* InI3 in P-31m, No. 162: ML-r²SCAN+rVV10 predicted energy band gap 1.81 eV